All results below come from a machine-learned surrogate that estimates what the named method would give; none is a calculation or measurement. Some random noise has been added.

In the estimated DFT-r2SCAN description of PtCoO₂(011̄2) covered first with 1.0e15 atoms/cm² of C and then with Ni(111) (remark: not checked against measurements), the work of separation (relaxed, with the impurity staying on whichever surface gives the lower energy) is 0.9 J m⁻².
For a system consisting of Cr(110) bonded to MgO(110) with H at a dose of 8.0e14 cm^-2 in between (remark: this method failed a lab check: a work of adhesion's change between two substrates), the estimated r2SCAN+rVV10 work of separation is about 1.7 J m⁻².
Estimated r2SCAN+rVV10 work of separation after relaxation for Sn(100) on 4H-structured SiC(112̄0) with 7.5e14 atoms/cm² of O trapped beneath the film (remark: this method failed its lab check): about 3.10 J m⁻².
Next is the Nb(110)/BaO-terminated BaTiO₃(001) interface after the addition of B at an areal density of 6.3 nm^-2 (remark: this method failed a lab check: a work of adhesion's change between two substrates), where estimated r2SCAN+rVV10 puts the work of separation (relaxed, with the impurity staying on whichever surface gives the lower energy) at 1.5 J m⁻².
For the Bi(0001)-on-CoSi₂(110) interface carrying 9.2 atoms of N per square nanometre (remark: this method has passed no lab check, and failed one on pairs that react), the estimated r2SCAN+rVV10 relaxed film-substrate work of separation is 1.0 J m⁻².
The estimated DFT-r2SCAN relaxed work of separation for Ir(111) deposited over 10.1 Cl atoms per square nanometre on baddeleyite-structured ZrO₂(111) (remark: not checked against measurements) is about 0.04 J m⁻².
At the estimated r2SCAN+rVV10 level, the impurity-modified work of separation for the Cr(110)/Ta-terminated tungsten carbide-structured TaN(0001) interface after the addition of a sheet density of 8.7e14 H atoms per cm² (remark: this method has passed no lab check, and failed one on pairs that react) is 3.4 J m⁻².
Based on estimated DFT-r2SCAN, the relaxed work of separation (cost per unit area of detaching the film, with the impurity on the more favourable face) for Mo(110) deposited over 7.1 atoms of Cl per square nanometre on β-gallia-structured Ga₂O₃(100) (remark: not checked against measurements) is estimated at 0.00 J m⁻².
